At the ML-DFT-HSE06 level, Hf<sub>5</sub>WO<sub>13</sub> (space group P-1) shows an ε(0) of 21.6.
According to ML-r²SCAN+U and HSE06, Mg2ZnNb2O8 (space group C2/c) has an ε(0) of 17.3.
At the ML-r²SCAN and HSE06 level, breathing pyrochlore CuGaCr<sub>4</sub>S<sub>8</sub> shows an ε(0) of 10.5.
According to ML-r²SCAN and r²SCAN+rVV10, ZnGa4As4Te (space group I-4) has an ε(0) of 13.6.
At the ML-r²SCAN and HSE06 level, AuGeF<sub>6</sub> (space group P-1) shows an ε(0) of 5.70.
According to ML-DFT-r2SCAN, RaCa<sub>3</sub>Ta<sub>4</sub>O<sub>14</sub> (space group P-1) has an ε(0) of 49.0.
At the ML-r²SCAN+U and HSE06 level, CaNi<sub>2</sub>O<sub>4</sub> (space group C2/c) shows an ε(0) of 10.5.
At the ML-DFT-HSE06 level, Ba<sub>8</sub>Ni<sub>8</sub>O<sub>19</sub> (space group Cm) shows an ε(0) of 16.8.
According to ML-r²SCAN and r²SCAN+rVV10, Bi<sub>4</sub>Se<sub>3</sub>Te<sub>3</sub> (space group Pmc2<sub>1</sub>) has an ε(0) of 77.
At the ML-r²SCAN and HSE06 level, Y2BiIrO8 (space group Cmmm) shows an ε(0) of 19.1.
According to ML-DFT-r2SCAN, MgCoS<sub>2</sub> (space group R-3m) has an ε(0) of 17.6.
At the ML-r²SCAN, with HSE06's ε∞ level, Sr<sub>4</sub>La<sub>2</sub>Bi<sub>2</sub>Zn<sub>3</sub>NiTa<sub>4</sub>O<sub>24</sub> (space group P-1) shows an ε(0) of 40.9.
According to ML-DFT-r2SCAN, lithium metaaluminate (space group Im-3m) has an ε(0) of 8.4.
At the ML-PBEsol+U level, KMnAlO<sub>4</sub> (space group P2/m) shows an ε(0) of 10.1.
At the ML-r²SCAN+rVV10 level, BeGa<sub>2</sub>O<sub>4</sub> (space group P2<sub>1</sub>) shows an ε(0) of 7.5.
At the ML-r²SCAN and HSE06 level, La<sub>2</sub>Ti<sub>2</sub>FeGeO<sub>10</sub> (space group P-1) shows an ε(0) of 23.3.
At the ML-r²SCAN and r²SCAN+rVV10 level, In<sub>3</sub>TeCl<sub>7</sub> (space group Cm) shows an ε(0) of 8.1.
At the ML-DFT-r2SCAN level, La<sub>4</sub>Ti<sub>2</sub>ZnCdS<sub>12</sub> (space group P3m1) shows an ε(0) of 41.4.
According to ML-r²SCAN+U and HSE06, Li<sub>2</sub>CaMn<sub>3</sub>F<sub>12</sub> (space group P222) has an ε(0) of 7.3.
According to ML-DFT-r2SCAN, AlCrTe<sub>3</sub>Se<sub>2</sub>O<sub>9</sub> (space group P-31c) has an ε(0) of 9.6.
At the ML-PBE0 level, Ba<sub>2</sub>ScNbO<sub>6</sub> (space group R-3m) shows an ε(0) of 45.5.
At the ML-DFT-r2SCAN level, InMo<sub>4</sub>Se<sub>8</sub> (space group F-43m) shows an ε(0) of 12.9.
At the ML-DFT-r2SCAN level, ScNb<sub>2</sub>AlAg<sub>2</sub>O<sub>9</sub> (space group Imm2) shows an ε(0) of 57.0.
According to ML-r²SCAN and HSE06, AuAlCr<sub>4</sub>S<sub>8</sub> (space group F-43m) has an ε(0) of 11.2.